Estimates, from a fitted model

ML-estimated band gap [eV]
La2SnSe5 0.77
cesium rubidium lutetium sulfide Cs0.1Rb0.9LuS2 3.95
Fe0.75Pb0.25AsS 0.43
Cs3Na(WO4)2 5.30
beryllium cadmium telluride Be0.32Cd0.68Te 2.24
rubidium lithium molybdenum oxide RbLiMoO4 4.42
S2Mo(PbO2)6 3.13
AsClS 2.69